Learned estimates of DFT results for real and hypothetical materials

ML-r²SCAN+rVV10 run on TiSe₂/ML BiOCl contact finished: unrelaxed work of adhesion = 0.22 J/m2
ML-r²SCAN+rVV10 run on amorphous Nb50Ti50 oxide (remark: a learned potential made the glass) finished: energy of formation = -3.05 eV atom⁻¹
ML-DFT-HSE06 run on zinc silicon phosphide (Pna2₁), (310)-oriented surface, from the bulk band edges finished: IP = 5.92 eV
an ML model of a dielectric-dependent hybrid + SOC run on LaₓBi₁₋ₓScO₃ (x = 0.5)–BaₓSr₁₋ₓZrO₃ (x = 0.5) heterointerface grown on SrSnO₃(001) (remark: this method failed a lab check) finished: VBO (La₀.₅Bi₀.₅ScO₃ relative to Ba₀.₅Sr₀.₅ZrO₃) = 1.24 eV
ML-HSE06 on a learned potential's paths run on Sr₂Sn (Fm3̄m), Sr diffusing interstitially, ion charge: 2, path: the easiest finished: diffusion barrier = 0.58 eV
ML-DFT-r2SCAN run on K₂NbO₃ (C2/m) finished: static dielectric constant κ = 14.4
ML-r²SCAN+rVV10 run on CsKY4Te5C6 (P1) finished: formation energy from the elements = -0.94 eV atom⁻¹
ML-r²SCAN+rVV10 run on Zr₃Sc₈VSbN₇ (P6₃/mmc) finished: estimated energy gap = 0.00 eV
ML-r²SCAN+rVV10 run on PtGe₂ (010) grown on Ba₂ZnAs₂ (010) (remark: this method failed a lab check) finished: interface separation energy = 1.10 J/m2
ML-DFT-r2SCAN run on MnGe3 (I4/mmm), (110) surface finished: E_vac − EF = 4.44 eV
ML-DFT-r2SCAN run on NaNi(SO₄)₂ (P3̄), (011̄1)-oriented surface finished: E_surf = 0.37 J/m2
ML-r²SCAN+rVV10 with HSE06 band edges run on hexagonal C (0001)/Ho₂O₂Se (0001) (remark: this method failed a lab check; 4f levels left out) finished: electron barrier height = 2.51 eV